Estimated by a model fitted to DFT

TbHg(111) (Pm-3m)/YGe(111) (Cmcm) junction / estimated r²SCAN+rVV10 / work of interfacial separation 2.02 J/m^2
Cmcm ZrSi(010) on I4/m Nb5Te4(110) / estimated r²SCAN+rVV10 / work of interfacial separation 1.27 J/m^2
TiSe2(0001) (P-3m1)/V2AlC(0001) (P6_3/mmc) junction / estimated r²SCAN+rVV10 / work of interfacial separation 2.4 J/m^2
trigonal boria-structured B2O3(01−11) with a Hf(0001) overlayer / estimated r²SCAN+rVV10 (remark: this method failed a lab check: a work of adhesion's change between two substrates) / work of separation (WoS) 1.21 J/m^2